ML estimates for possibly hypothetical materials (not simulated directly).

Compound; Space group; Case; Functional; Remark; Donor ionization energy (+/0) [eV]
Au2(SeO3)2(SeO4); Cmc21, #36; F substitutional on O (F_{O}); ML-HSE06 hybrid DFT; further charges may be stable; 0.68
calcium peroxide (CaO2); Pa-3, #205; C substitutional on O (C_{O}); ML-HSE06 hybrid DFT; further charges may be stable; 3.69
C9H8MnO6; P21; F on O's site; ML-HSE06 hybrid DFT; further charges may be stable; 2.14
CeCuOTe; P21/m, #11; vacant Te site (Vac_{Te}); ML-r²SCAN with HSE06 band edges; further charges may be stable; 1.34
H7NF4; R3c, #161; vacant F site (Vac_{F}); ML-r²SCAN with HSE06 band edges; further charges may be stable; 3.25
ErNb3O9; Cmcm, #63; O interstitial (O_{i}); ML-HSE06 hybrid DFT; "further charges may be stable; 4f levels left out"; 2.21
CaGe2O5; P-1, #2; Zr substitutional on Ge (Zr_{Ge}); ML-HSE06 hybrid DFT; further charges may be stable; 3.88
BiScS3; P21/m; Zr on Sc's site; ML-r²SCAN+rVV10 with HSE06 band edges; further charges may be stable; 0.06